Estimated by a model fitted to DFT

With estimated r²SCAN+rVV10, we obtain for Pm-3m ScRh3(111) on Pm-3m ScAl3(111) an interfacial work of separation of 4.62 J/m2.

With estimated r²SCAN+rVV10, we obtain for LaPb3(110) covered by CuAu(001) an interfacial work of separation of 2.2 J/m2.

Calculations on hexagonal YSi2(10-10) covered by RhTe(10-11) with estimated r²SCAN+rVV10 yield an interfacial work of separation of 2.36 J/m2.

Calculations on ZrSi2(001) covered by ThN(100) with estimated r²SCAN+rVV10 yield an interfacial work of separation of 2.05 J/m2.

With estimated r²SCAN+rVV10, we obtain for Ti2AlC(0001) covered by TbMg(110) an interfacial work of separation of 2.67 J/m2.

With estimated r²SCAN+rVV10, we obtain for GeSe(001) covered by CuMnAs(001) (remark: this method failed a lab check: work of separation) an interfacial work of separation of 1.55 J/m2.

With estimated r²SCAN+rVV10, we obtain for Zn3P2(001) covered by Pd3Te2(010) (remark: this method failed a lab check: work of separation) an interfacial work of separation of 1.51 J/m2.

With estimated r²SCAN+rVV10, we obtain for Cu(111) covered by Ni3Ge(110) an interfacial work of separation of 3.69 J/m2.